Machine-learning estimates, not calculations

At the ML-HSE06 level, the nearest-neighbour configuration of one In atom in place of a host Y atom and an interstitial F atom in bixbyite Y2O3 shows a binding energy (positive if they attract) (between neutral defects) of 0.18 eV.

According to surrogate HSE06, the nearest-neighbour configuration of an empty Si lattice site and a single Sn atom replacing C in 3C-SiC has a binding energy (attraction positive) for Sn_C(0) + v_Si(-1) → Sn_C–v_Si(-1) of 4.03 eV.